Compound	Theory	Remark	Result
GaN/In0.0625Al0.1875Ga0.75N on Al0.5Ga0.5N(0001)	ML-HSE06+SOC	this method failed a lab check	barrier height for electrons going from GaN to In0.0625Al0.1875Ga0.75N 0.01 eV
Ni3Sn4 on 3C-SiC(001)	ML-r2SCAN	-	specific interface energy γi 1.71 J m⁻²
interface of In0.75Ga0.25As0.8125Sb0.1875 with InxAl1−xAs (x = 0.75), pseudomorphic on GaSb(001)	ML-HSE06+SOC	this method failed a lab check	barrier height for electrons going from In0.75Ga0.25As0.8125Sb0.1875 to In0.75Al0.25As 0.27 eV
MgIn/c-BN (110) contact	ML-r2SCAN with HSE06 band edges	this method failed a lab check	barrier height ΦBn 2.27 eV